Estimated by a model fitted to DFT

* TaN(101̄0) (P6̄m2)/Rh₂P(110) stack: surrogate r²SCAN+rVV10 work of separation 1.89 J/m²